Estimated by a model fitted to DFT

Compound & Method & Work of separation (WoS) [J/m^2] \\
\hline
P6$_3$/mmc Os(0001) covered by P6$_3$/mmc Sm(0001) & ML-estimated r²SCAN+rVV10 & 3.91 \\
Cmcm YGe(010) on Fm-3m Pt(111) & ML-estimated r²SCAN+rVV10 & 3.79 \\